Calculated results with some random noise added

wurtzite AlN, Ge substituting for Al paired with the N vacancy at nearest-neighbour distance | approximate HSE06 | energy released by the reaction Ge_Al(+1) + v_N(+1) → Ge_Al–v_N(+2) -0.29 eV
theta-Al2O3 (C2/m), N on O's site next to a vacancy of Al | approximate HSE06 (remark: N_O–v_Al can rearrange into a lower defect) | pair binding energy at total charge -2 0.71 eV